Approximate values: calculated results with some random noise added.

Property: binding energy of the complex (positive if bound) for neutral pair from neutral constituents; system: Mg on Zr's site next to interstitial H in monoclinic ZrO2 (P21/c); approximate HSE06 value: 4.17 eV.
The approximate HSE06 data give the binding energy of the complex (positive if bound) for neutral pair from neutral constituents for the Ge_Si–Hf_Si complex in α-quartz SiO2 (P3221, trigonal) as 0.1 eV.
Approximate HSE06 | Ag on Cd's site next to As on Te's site in zinc-blende CdTe (F-43m) (remark: the host may rearrange around Ag_Cd–As_Te(0)) | binding energy of the complex (positive if bound) for neutral pair from neutral constituents | 0.90 eV
According to approximate HSE06, the binding energy of the complex (positive if bound) for neutral pair from neutral constituents for the C_N–Mg_Ga complex in wurtzite GaN equals 1.1 eV.
Approximate HSE06 predicts the binding energy of the complex (positive if bound) for neutral pair from neutral constituents for the Na_Ca–H_i complex in alpha-CaF2 to be 6.78 eV.
For the O_N–Si_B complex in h-BN (P63/mmc, hexagonal), the approximate HSE06 binding energy of the complex (positive if bound) for neutral pair from neutral constituents is about 2.62 eV.
In the case of the Ge_Zr–La_Zr complex in baddeleyite (ZrO2), the binding energy of the complex (positive if bound) for neutral pair from neutral constituents from approximate HSE06 is 0.85 eV.
For the As_Si–Mg_Si complex in 4H-SiC, the binding energy of the complex (positive if bound) for neutral pair from neutral constituents expected from approximate HSE06 is 3.1 eV.
This section concerns the Sn_In–F_i complex in c-In2O3 (remark: F_i can rearrange into a lower defect), whose binding energy of the complex (positive if bound) for neutral pair from neutral constituents in approximate HSE06 is about 2.11 eV.
For a system consisting of the Cu_Zn–Li_i complex in zincite (ZnO), the approximate HSE06 binding energy of the complex (positive if bound) for neutral pair from neutral constituents is about 1.23 eV.
Note that the approximate HSE06 binding energy of the complex (positive if bound) for neutral pair from neutral constituents for C on O's site next to W on Hf's site in HfZrO4 (Pc, an ordered alloy) is about 3.8 eV.
When Hf on Al's site next to Zr on Al's site in wurtzite AlN (P63mc) is treated with approximate HSE06, the binding energy of the complex (positive if bound) for neutral pair from neutral constituents is 1.6 eV.
In this work, the binding energy of the complex (positive if bound) for neutral pair from neutral constituents for the P_Ge–Si_Ge complex in diamond-cubic Ge at the approximate HSE06 level is about 0.02 eV.
System: P on C's site next to interstitial F in 4H-SiC (P63mc); functional: approximate HSE06; binding energy of the complex (positive if bound) for neutral pair from neutral constituents: about 4.3 eV.
The table lists the approximate HSE06 binding energy of the complex (positive if bound) for neutral pair from neutral constituents for C on N's site next to P on Si's site in beta-Si3N4 (P63/m) as 4.12 eV.
Using approximate HSE06, we find that the binding energy of the complex (positive if bound) for neutral pair from neutral constituents for Sn on Si's site next to a vacancy of O in alpha-quartz SiO2 (P3221) is 2.27 eV.
The approximate HSE06 result for the binding energy of the complex (positive if bound) for neutral pair from neutral constituents of the Ba_Hf–N_O complex in m-HfO2 (remark: Ba_Hf–N_O(0) has rearranged away from the named sites; the host may rearrange around Ba_Hf–N_O(0); the host may rearrange around Ba_Hf(0)) is 2.56 eV.
When the In_Zn–Na_Zn complex in wurtzite ZnO (P63mc, hexagonal) (remark: a level of Na_Zn may be missing) is treated with approximate HSE06, the binding energy of the complex (positive if bound) for neutral pair from neutral constituents is about 3.43 eV.
